Machine-learning estimates, not calculations

Calculations on a V_C-Sb_Si pair in beta-SiC with surrogate hybrid DFT (HSE06) yield a binding energy (isolated defects minus complex) for Sb_Si^• + V_C^× -> (Sb_Si–V_C)^• of 1.78 eV. With estimated hybrid DFT (HSE06), we obtain for a Li_Hf-Al_Hf pair in baddeleyite-type HfO2 a binding energy (isolated defects minus complex) for Al_Hf′ + Li_Hf^× -> (Al_Hf–Li_Hf)′ of 1.06 eV.